Surrogate-model predictions

Task: estimate the estimated HSE06 hybrid DFT result for the F_i-Re_Cu complex in red copper oxide in Pn-3m, #224.
Answer: association energy (positive means attraction) for Fermi level at the valence band maximum 0.78 eV

Task: estimate the ML-HSE06 hybrid DFT result for the Mn_i-Li_i complex in germanium-I (remark: shallow levels aren't counted).
Answer: E_CBM - E(0/+1) 0.08 eV

Task: estimate the ML-estimated HSE06 hybrid DFT result for the v_Hf-P_Hf complex in ordered Hf0.5Zr0.5O2 in Pc, #7 (long-range-ordered alloy).
Answer: association energy (positive means attraction) for (P_Hf–v_Hf)^× formed from P_Hf^• + v_Hf′ 0.99 eV

Task: estimate the surrogate HSE06 hybrid DFT result for the Ti_Zr-Na_Zr complex in monoclinic zirconium(IV) oxide.
Answer: association energy (positive means attraction) for neutral pair from neutral constituents 1.01 eV

Q: What does ML-predicted HSE06 hybrid DFT give for the W_Hf-As_O complex in hafnium(IV) oxide in Pca2_1, #29 (remark: shallow levels aren't counted)?
A: The E(-2/-1) - E_VBM is 4.93 eV.

Q: What does surrogate HSE06 hybrid DFT give for K on In's site next to Mg on In's site in bixbyite In2O3 in Ia-3 (remark: shallow levels aren't counted)?
A: The E_CBM - E(-3/-2) is 0.6 eV.

Q: What does ML-HSE06 hybrid DFT give for the Si_W-Mo_W complex in 2H-tungsten(IV) selenide (remark: shallow levels aren't counted)?
A: The E(-1/0) - E_VBM is 0.42 eV.

Q: What does ML-predicted HSE06 hybrid DFT give for Li on Ga's site next to Si on As's site in CuAu-I ordered InGaAs2 in P-4m2 (an ordered alloy) (remark: shallow levels aren't counted)?
A: The E(0/+1) - E_VBM is 0.05 eV.

Q: What does estimated HSE06 hybrid DFT give for the Ni_i-H_i complex in diamond cubic elemental silicon in Fd-3m, #227 (remark: shallow levels aren't counted)?
A: The E(-1/+1) - E_VBM is 0.63 eV.

Task: estimate the ML-estimated HSE06 hybrid DFT result for the La_Si-F_C complex in 4H-carborundum (remark: shallow levels aren't counted).
Answer: E_CBM - E(-1/0) 0.24 eV

Q: What does ML-estimated HSE06 hybrid DFT give for Nb migration by the interstitial mechanism in MgO in Fm-3m (rock-salt, charge +3)?
A: The migration barrier is 1.86 eV.

Task: estimate the surrogate HSE06 hybrid DFT result for the v_O-Si_O complex in anatase titanium(IV) oxide.
Answer: association energy (positive means attraction) for (Si_O–v_O)^•••••••• formed from Si_O^•••••• + v_O^•• -0.6 eV

Q: What does ML-predicted HSE06 hybrid DFT give for the W_Ti-Cl_O complex in tetragonal strontium titanium trioxide in I4/mcm, #140?
A: The association energy (positive means attraction) for (Cl_O–W_Ti)^•• formed from Cl_O^• + W_Ti^• is -0.19 eV.

Q: What does ML-r2SCAN meta-GGA give for Zr hopping between interstitial positions in zinc-blende aluminium arsenide in F-43m, #216 (charge state 0)?
A: The migration barrier is 1.86 eV.

Task: estimate the surrogate HSE06 hybrid DFT result for the Zn_i-Co_i complex in wurtzite zinc monoxide in P6_3mc, #186.
Answer: association energy (positive means attraction) for Fermi level at the valence band maximum -1.7 eV

Q: What does ML-r2SCAN meta-GGA give for Sb migration by the interstitial mechanism in LiTaO3 in R3c (rhombohedral, charge +1)?
A: The migration barrier is 1.07 eV.